Values estimated by a neural network for real and hypothetical materials (not simulated directly).

[ML-DFT (r2SCAN)] YbMgPdGa in #186: G-modulus = 28.3 GPa
[ML-HSE06 + SOC] junction between Ge0.875Si0.125 and Al0.25In0.75P, (001) orientation, at the in-plane lattice constant of In0.25Al0.75As (remark: this method failed a lab check): electron barrier from Si0.125Ge0.875 into In0.75Al0.25P = 0.34 eV
[ML-HSE06 + SOC] In0.625Ga0.375P/Zn0.5Mg0.5S0.875Se0.125 on ZnSe(001) (remark: this method failed a lab check): electron barrier from In0.625Ga0.375P into Zn0.5Mg0.5S0.875Se0.125 = 0.40 eV
[ML-r2SCAN with HSE06 band edges] Zr2N2Se in #194, vanadium substitutional on zirconium (remark: further charges may be stable): ε(+1/0) − E_v = 0.63 eV
[ML-r2SCAN with HSE06 band edges] film of YAu on AlN(0001) (remark: this method failed a lab check): Schottky barrier Φ_n = 2.71 eV
[ML-r2SCAN+rVV10] I4122 CdAs2(100) on Pm-3m Ti3InN(100) (remark: this method failed a lab check): interface separation energy = 2.17 J/m^2
[ML-DFT (r2SCAN)] (001)-oriented MnNbVO6 surface in #2: surface energy γ = 0.67 J/m^2
[ML-r2SCAN with HSE06 band edges] Cd2ZnO3 in #36, Ta_Zn defect (remark: further charges may be stable): ε(+1/0) − E_v = 1.56 eV